Crystal & Method & Remark & Estimated Tauc gap [eV] \\
\hline
amorphous Y46Si36Al11La7 oxide & ML-r2SCAN with HSE06's shift & a learned potential made the glass; this method failed a lab check & 6.15 \\
amorphous La98Hf2 oxide & ML-r2SCAN with HSE06's shift & a learned potential made the glass; this method failed a lab check & 4.85 \\
amorphous Ag59Te41 (at.%) & ML-r2SCAN with HSE06's shift & a learned potential made the glass; this method failed a lab check & 0.98 \\
amorphous B52Al41P7 oxide & ML-r2SCAN with HSE06's shift & a learned potential made the glass; this method failed a lab check & 7.03 \\
amorphous Al2O3–Sc2O3–SiO2–HfO2 (47.6 mol% Al2O3, 13.7 mol% Sc2O3, 22.6 mol% SiO2, 16.1 mol% HfO2) & ML-r2SCAN with HSE06's shift & a learned potential made the glass; this method failed a lab check & 6.00 \\
amorphous SnO2–SiO2–Ga2O3–Al2O3 (48.8 mol% SnO2, 34.9 mol% SiO2, 11.6 mol% Ga2O3, 4.7 mol% Al2O3) & ML-r2SCAN with HSE06's shift & a learned potential made the glass; this method failed a lab check & 3.30 \\
amorphous HfO2–TiO2–Nb2O5–Ta2O5 (53.2 mol% HfO2, 31.2 mol% TiO2, 11 mol% Nb2O5, 4.6 mol% Ta2O5) & ML-r2SCAN with HSE06's shift & a learned potential made the glass; this method failed a lab check & 4.25 \\
amorphous ZrO2–ZnO (87 mol% ZrO2, 13 mol% ZnO) & ML-r2SCAN with HSE06's shift & a learned potential made the glass; this method failed a lab check & 5.07 \\